A fitted model's guesses.

CuNiSe2 (P-3m1) by ML-r²SCAN → universal anisotropy index 0.30
AgBiSnSe$_{4}$ (R3m, #160) by ML-r2SCAN+rVV10 → volume 27.0 Å³/atom